Estimated by a model fitted to DFT

Lu(0001) with a TbZn(100) overlayer by ML-r2SCAN+rVV10 → work of separation 2.7 J/m²
Ir$_{2}$Si(001) with a TaN(10$\bar{1}$0) [P$\bar{6}$2m] overlayer by ML-r2SCAN+rVV10 → work of separation 4 J/m²
P63/mmc AuSn(10-10) on P4/mmm FePt(101) by ML-r2SCAN+rVV10 → work of separation 2.2 J/m²
RbLuS$_{2}$(10$\bar{1}$4) with a TiSi(001) overlayer by ML-r2SCAN+rVV10 (remark: this method failed a lab check: work of separation) → work of separation 0.7 J/m²
P63/mmc Zr(10-11) on Pm-3m PdCu3(100) by ML-r2SCAN+rVV10 → work of separation 3.9 J/m²
BaAgSb(11$\bar{2}$0) with a V$_{8}$N(100) overlayer by ML-r2SCAN+rVV10 (remark: this method failed a lab check: work of separation) → work of separation 2.3 J/m²
Ce(111) on Ti2N(110) (anti-rutile structure) by ML-r2SCAN+rVV10 (remark: this method has passed no lab check, and failed one on pairs that react) → work of separation 2.9 J/m²
PrCd(111) with a CoSn$_{2}$(100) overlayer by ML-r2SCAN+rVV10 → work of separation 2.3 J/m²